Estimated by a model fitted to DFT

estimated HSE06 predicts that In on the Hf sublattice directly beside Br substituting for O in monoclinic HfO2 has a binding energy when E_F lies at mid-gap of 0.84 eV. ML-HSE06 predicts that a K_Al substitution paired with P at an O site in α-Al2O3 has a fixed-charge binding energy (q = -2) of 0.62 eV. surrogate HSE06 gives Sc on the Ga site next to a H atom at an interstitial site in beta-Ga2O3 (space group C2/m) a binding energy in the neutral charge state of 0.09 eV. ML-predicted HSE06 gives the nearest-neighbour configuration of Sb occupying one Si site and O on the C sublattice in 4H-SiC (space group P63mc) a pair binding energy (O_C(+1) + Sb_Si(+1) → O_C–Sb_Si(+2)) of 0.32 eV. surrogate HSE06 gives the Cd_Ga-N_i pair in wurtzite GaN (space group P63mc) a binding energy (positive if they attract) (Cd_Ga(-1) + N_i(+1) → Cd_Ga–N_i(0)) of 0.84 eV. surrogate HSE06 predicts that the V_O defect directly beside Sr occupying one Si site in α-quartz SiO2 has an energy gain upon Sr_Si(-1) + v_O(0) → Sr_Si–v_O(-1) of 3.43 eV. surrogate HSE06 predicts that the Fe_i-O_i pair in HfZrO4 (space group Pc) (an ordered alloy) has a binding energy (positive if they attract) (Fe_i(+1) + O_i(-2) → Fe_i–O_i(-1)) of 0.68 eV. ML-predicted HSE06 predicts that substitutional Cd on the Al site adjacent to the B-on-Al substitution in wurtzite AlN (space group P63mc) has a binding energy for E_F pinned at mid-gap of 0.26 eV. surrogate HSE06 predicts that the N interstitial adjacent to an extra Li atom between lattice sites in silicon has a binding energy for all-neutral constituents of 1.66 eV. ML-HSE06 gives Hf on W's site next to Sb on W's site in 2H-WSe2 (space group P63/mmc) a reaction energy gain for Hf_W(0) + Sb_W(-1) + h⁺ → Hf_W–Sb_W(0) of 0.14 eV. estimated HSE06 gives the Ge_Si-Sn_Si complex in beta-Si3N4 a binding energy of the neutral pair of -0.09 eV. ML-estimated HSE06 predicts that the nearest-neighbour pair of Mn on the Hf sublattice and the In_Si substitutional defect in HfSiO4 (space group I41/amd) has an energy lowering upon pairing, In_Si(-1) + Mn_Hf(0) → In_Si–Mn_Hf(-1) of 0.46 eV.